V(110) in contact with rock salt-type SrO(001) was studied in ML-r2SCAN+rVV10 with HSE06 band edges, where its barrier height Φ$_{Bn}$ equals 0.69 eV.

Mo(110) in contact with rock salt-type KBr(110) was studied in ML-r2SCAN+rVV10 with HSE06 band edges, where its barrier height Φ$_{Bn}$ equals 1.47 eV.